Task: estimate the ML-DFT-r2SCAN result for amorphous Zr71Co20B9 (remark: a learned potential made the glass).
Answer: formation energy -0.08 eV/atom

Task: estimate the ML-r2SCANh result for BaPbO2 [C2/c].
Answer: formation energy -2.02 eV/atom

Task: estimate the ML-r2SCAN+U result for Zn3Ni12P2O20 [P63/mmc].
Answer: mean electron effective mass 0.58 m_e

Task: estimate the ML-DFT-HSE06 result for K2CuScF7 [Imma].
Answer: electronic permittivity 2.07

Task: estimate the ML-DFT-r2SCAN result for a (30-31)-oriented NbAl3B8 surface [P6/mmm].
Answer: surface energy 1.86 J/m2

Q: What does ML-DFT-r2SCAN give for Y2MgTiN [P4/mmm]?
A: The formation energy is -0.77 eV/atom.

Q: What does ML-r2SCAN+U give for NiTeO4 [P21]?
A: The mean electron effective mass is 0.40 m_e.

Task: estimate the ML-DFT-r2SCAN result for amorphous SiO2/HfO2 with a mixed-oxide dipole layer (75% Ce, 25% Sc) (remark: a learned potential made the glass; this method failed a lab check; the HfO2 is largely crystalline).
Answer: threshold shift -0.438 V

Task: estimate the ML-DFT-r2SCAN result for the neutral point defect V_N in Gd2Ti2N3 [C2/m] (N-rich growth conditions).
Answer: formation energy 4.33 eV

Task: estimate the ML-r2SCAN+rVV10 result for Cs2Y2Zr6Sb11 [P-6c2].
Answer: shear modulus 16.9 GPa

Q: What does ML-r2SCAN+rVV10 with HSE06 band edges give for the point defect Li_Zn in Zn2Al2Se5 [C2] (at the defect's most favorable μ limit) (remark: further charges may be stable)?
A: The formation energy with Fermi level in mid gap is -0.02 eV.

Task: estimate the ML-r2SCAN+rVV10 result for Ba2PoBr2 [P-3m1].
Answer: mean lattice thermal conductivity with one isotope of each element at 300 K by the Boltzmann equation in r2SCAN 1.59 W/(m K)

Q: What does ML-HSE06, on the structure from r2SCAN+U give for Na7Cr3Ag2F18 [P21/c]?
A: The electronic permittivity is 2.17.

Q: What does an ML model of a dielectric-dependent hybrid with spin–orbit coupling give for the junction between LaScO3 and BaTi0.25Ge0.75O3 grown on SrTiO3(001) (remark: this method failed a lab check)?
A: The hole barrier from the first layer into the second is 0.05 eV.

Q: What does ML-DFT-r2SCAN give for Be3TeO6 [R-3]?
A: The bulk modulus is 153 GPa.

Q: What does ML-r2SCAN with hybrid band edges give for amorphous Ta1O1.82N0.45 on 4H-SiC (remark: a learned potential made the glass; this method failed a lab check)?
A: The electron barrier is -0.08 eV.